{"compound": "Bi4Ta2O11", "space_group": "P-1", "system": "Pb on Bi's site, in the growth that favours it most", "method": "ML-r2SCAN with HSE06 band edges", "remark": "further charges may be stable", "formation energy with Fermi level in mid gap [eV]": 0.03}
{"compound": "CoAgZn4", "space_group": "C2/m", "method": "ML-r2SCAN", "plasma frequency [eV]": 5.01}
{"compound": "SrLaInSe4", "space_group": "Pnma", "method": "ML-HSE06", "estimated band gap [eV]": 2.29}
{"compound": "Si2B11P", "space_group": "Cmc21", "method": "ML-HSE06", "estimated band gap [eV]": 2.74}
{"compound": "ordered NiGe0.125Si0.875", "space_group": "P1", "method": "ML-r2SCAN", "bulk modulus [GPa]": 182}
{"compound": "cadmium silicon arsenide", "space_group": "I-42d", "system": "vacant cadmium site", "method": "an ML model of the study of a defect (r2SCAN, against HSE06's band edges, with one trapped carrier's self-interaction removed)", "remark": "further charges may be stable", "defect's formation energy in mid-gap, under the growth that favours it [eV]": 0.99}
{"compound": "Cu(111) deposited on Li2O(110) (antifluorite structure)", "method": "ML-r2SCAN+rVV10 with HSE06 band edges", "electron barrier [eV]": 3.66}
{"compound": "Pnma Sr2Si(100) on C2/m Ca3V2O8(201)", "method": "ML-r2SCAN+rVV10 with HSE06 band edges", "valence offset (film less substrate) [eV]": 4.41}
{"compound": "AgPdSn2F11", "space_group": "Ama2", "method": "ML-r2SCAN", "hole mass [m_e]": 12.0}
{"compound": "NiTe2/ML α-In2Se3 (octahedral In down) contact", "method": "ML-r2SCAN+rVV10 with HSE06 band edges", "remark": "this method failed a lab check", "electron barrier [eV]": -0.33}
{"compound": "CuMg2BS4", "space_group": "I-4", "method": "ML-r2SCAN", "mean electron effective mass [m_e]": 0.49}
{"compound": "β-Al0.5In0.25Ga1.25O3/β-Al0.75Ga1.25O3 on β-AlGaO3(001)", "method": "an ML model of a dielectric-dependent hybrid + SOC", "remark": "this method failed a lab check", "electron barrier from the first layer into the second [eV]": 0.55}
{"compound": "SbSeS5", "space_group": "Pm", "method": "ML-HSE06", "estimated band gap [eV]": 1.60}
{"compound": "a-Hf29.3Si6.4O50.2N14.1", "method": "ML-r2SCAN+rVV10", "remark": "a learned potential made the glass", "formation energy [eV/atom]": -3.11}
{"compound": "LaPt2Na2", "space_group": "P4/nmm", "method": "ML-r2SCAN", "plasma frequency [eV]": 3.36}
{"compound": "amorphous titanium-silicon-tellurium-selenium (38 at.% Ti, 12 at.% Si, 35 at.% Te and 15 at.% Se)", "method": "ML-r2SCAN+rVV10", "remark": "a learned potential made the glass", "formation energy [eV/atom]": -0.54}